These notes report only estimates from a machine-learned model of what the named methods would give, not calculations or measurements. Some random noise has been added.

Our ML-hybrid DFT (HSE06) estimate of the binding energy of the complex (neutral defects, positive if bound) for the vacancy–carbon complex (V_Ge–C_i) in zinc-blende SiGe (F-43m, ordered alloy) is about 3.34 eV.
With the ML-DFT (r2SCAN) functional, the dopant segregation energy (best interface site relative to the semiconductor interior, negative if the interface is preferred) for the S_Si substitutional defect placed at the CoSi2 (fluorite type)-on-Si(111) interface (remark: an idealized interface) works out to about -1.6 eV.
The table lists the ML-DFT (r2SCAN) relaxed work of adhesion for an interface holding 5.6e14 atoms/cm² of carbon between Ir(111) and V-ended VB2(0001) (aluminium diboride structure) (remark: not checked against measurements) as 4.5 J/m2.
Our ML-r²SCAN+rVV10 estimate of the relaxed work of separation (cost per unit area of detaching the film, with the impurity on the more favourable face) for the V(110)/La2SiO5(-101) (X1 oxyorthosilicate structure) interface after the addition of chromium impurities at 4.1e14 cm⁻² (remark: this method failed a lab check: a work of adhesion's change between two substrates) is about 1.12 J/m2.
Result for a single tungsten interstitial at the interface between Ti3Ga (relaxed from COD 1523233) and Si(111) (remark: an idealized interface), ML-DFT (r2SCAN) level, best-site segregation energy (interface minus semiconductor interior): about -1.74 eV.
The entry for In(101) on TiO2-ended SrTiO3(001) (cubic perovskite structure) with nitrogen at an areal density of 6.6 nm^-2 between them (remark: not checked against measurements) records the ML-DFT (r2SCAN) work of separation after relaxation as 0.71 J/m2.
The ML-hybrid DFT (HSE06) functional places the binding energy (positive if they attract) (between neutral defects) for the As-vacancy pair (As$_{B}$–Va$_{B}$) in c-boron nitride at 5.38 eV.
Evaluating the relaxed work of separation for the Nb(110)-on-Ta2C(0001) (anti-CdI2 structure) interface carrying chlorine at 8.4 atoms per nm² (remark: not checked against measurements) with ML-DFT (r2SCAN) gives 0.4 J/m2.
The value we adopt for the ML-hybrid DFT (HSE06) association energy for neutral defects (energy cost of separating the pair) of a defect pair of an arsenic-on-lanthanum substitution and a bismuth-on-oxygen substitution in rhombohedral AlLaO3 (R-3c) is 5.83 eV.
Density functional theory with ML-hybrid DFT (HSE06) puts the cumulative binding energy for a monovacancy with one S and two Be substituted in its first shell in diamond cubic silicon (remark: all defects neutral) at 6.4 eV.
The relaxed work of separation (cost per unit area of detaching the film, with the impurity on the more favourable face) obtained with ML-DFT (r2SCAN) for Ti(0001) in contact with WC-ended W2C(110) (ζ-Fe2N structure) across an interface containing oxygen at a dose of 8.8e14 cm^-2 (remark: not checked against measurements) is 3.46 J/m2.
When the Os(0001)/GeO2(110) (rutile structure) interface after the addition of 1.4e14 atoms/cm² of carbon (remark: not checked against measurements) is treated with ML-DFT (r2SCAN), the interfacial work of separation (both surfaces relaxed, impurity retained by the one that binds it more strongly) is 0.8 J/m2.
Note on an extra platinum atom between lattice sites at the Si(110) face beneath a layer of NiP (remark: an idealized interface): dopant segregation energy (best interface site relative to the semiconductor interior, negative if the interface is preferred) with ML-DFT (r2SCAN) is -2.15 eV.
Based on ML-hybrid DFT (HSE06), the defect-defect binding energy for substitutional oxygen on the Se site with one oxygen atom adsorbed on the sheet as its nearest neighbour in 1L MoSe2 (remark: all defects neutral) is estimated at -0.1 eV.
For the NiSi2/Si(110) heterointerface hosting the Mg_Si substitutional defect (remark: an idealized interface), the dopant segregation energy (best interface site relative to the semiconductor interior, negative if the interface is preferred) at the ML-DFT (r2SCAN) level of theory is -3.4 eV.
For the relaxed work of separation (cost per unit area of detaching the film, with the impurity on the more favourable face) of an overlayer of Ru(0001) on LaAlO3(10-14) (rhombohedral perovskite structure) with an amount of aluminum equivalent to 1/2 ML at the buried interface (remark: this method failed a lab check: a work of adhesion's change between two substrates), ML-r²SCAN+rVV10 yields 1.9 J/m2.
For the best-site segregation energy for a single magnesium atom replacing Ge located at the Ge(100)/Ti2Cu3 (relaxed from COD 1525232) boundary (remark: an idealized interface), the ML-DFT (r2SCAN) value is about -1.9 eV.
Checked the ML-DFT (r2SCAN) best-site segregation energy (interface minus semiconductor interior) for V3Si on SiGe(110) with carbon substituting for Si at the interface (remark: an idealized interface) and got -0.7 eV.
